Formula; Space group; Functional; Static permittivity
Am2 C1 N2 O2; No. 164; ML-r2SCAN meta-GGA; 13.2
LiGa6Mo3S14; C2; ML-r2SCAN meta-GGA; 10.3
In5 O8 Pm2 Rb1 S3; No. 4; ML-r2SCAN meta-GGA; 12.9
As1 S2 Si2; No. 9; ML-r2SCAN and r2SCAN+rVV10; 7.3
Ba2Mn2AlF11; P32; ML-r2SCAN+U and HSE06; 12.4
Cd1 Cl5 Rb3; No. 140; ML-r2SCAN and r2SCAN+rVV10; 6.45
Mg1 O10 Si4 Sr1; No. 130; ML-B3LYP; 6.00
Zn2P2O7 (zinc diphosphate); No. 15; ML-PBEsol+U; 8.6